Surrogate-model predictions

{"formula": "orthorhombic BaTiO3(100)/tetragonal GeO2(100) junction", "xc": "surrogate r²SCAN+rVV10", "work per unit area to separate the interface into two free surfaces [J m⁻²]": 1.05}
{"formula": "tetragonal Nb3Si2(100)/triclinic Te3SeO8(001) junction", "xc": "surrogate r²SCAN+rVV10", "remark": "this method failed a lab check: work of separation", "work per unit area to separate the interface into two free surfaces [J m⁻²]": 3.25}
{"formula": "orthorhombic YGe3(010)/orthorhombic Nb3B4(001) junction", "xc": "surrogate r²SCAN+rVV10", "work per unit area to separate the interface into two free surfaces [J m⁻²]": 3.78}
{"formula": "Pbcn MgTe2O5(001) on Cc Cu2SiS3(010)", "xc": "surrogate r²SCAN+rVV10", "work per unit area to separate the interface into two free surfaces [J m⁻²]": 0.68}